# Approximate values from a learned model for known or invented materials (not simulated directly)

Sn3ZrO8 (space group P3221), (20-21) surface / ML-r2SCAN / energy of occupied surface states above the valence band maximum 0.74 eV
SrCa₂As₂ (space group P-3m1) / ML-r2SCAN+rVV10 / electron effective mass in the ab plane 0.60 m_e
SrBe₄O₅ (space group Pnna) / ML-r2SCAN / first-order pressure coefficient of the electronic gap 49 meV/GPa
C14H8Cd2V6Ba (space group C2/c), neutral H vacancy, H-rich / ML-r2SCAN+rVV10 / total moment difference (final − initial) 0.83 μ_B
BaCrS4 (space group Pnma) / ML-HSE06 / bandgap calculated with spin–orbit coupling (SOC) 1.62 eV
ScAl9CuSi2Rh4Au3 (space group I-4m2) / ML-r2SCAN / largest principal value of ωp 4.66 eV
Ru₃NiPt₁₂ (space group P4/mmm) / ML-r2SCAN / cell volume per atom 14.8 Å³ per atom
Ni2FeO2(GaO3) (space group Pbam) / ML-r2SCAN+U / 66 component of the elastic stiffness tensor in Voigt notation 91.6 GPa
Ag2BaSnSe4 (space group Im-3) / ML-r2SCAN+rVV10 shifted to the HSE06 gap / predicted energy difference ΔE (absorption onset minus band gap) 0.905 eV
La₅Pd₅Zn₂ (space group C2/m) / ML-r2SCAN / real part of the dielectric function at 633 nm -4.7
GaSr (space group P4/nmm) / ML-r2SCAN / E_form (SOC) -0.43 eV per atom
BaSrAuGa (space group F-43m) / ML-r2SCAN+rVV10 / vibrational Helmholtz energy A_vib at 298 K -86 meV atom⁻¹
Ru₃Pd₁₂Te (space group P4/mmm) / ML-r2SCAN / E_coh per atom 4.32 eV per atom
LiSmCoWO₆ (space group P2₁) / ML-r2SCAN+rVV10 (remark: 4f moments left out) / maximum local magnetic moment 2.50 μ_B
(021) Sr₅Mg₂ surface (space group Ibam) / ML-r2SCAN / half the trace of the surface stress tensor (tensile positive) 0.21 N/m
H14PtC12N3Cl9 (space group C2221) / ML-r2SCAN / r²SCAN energy gap without spin-orbit interaction 1.92 eV